Compound & Space group & Functional & Electronic permittivity by r2SCAN \\
\hline
CsK6MnCdGaTe7 & C2/m, no. 12 & ML-r²SCAN & 4.42 \\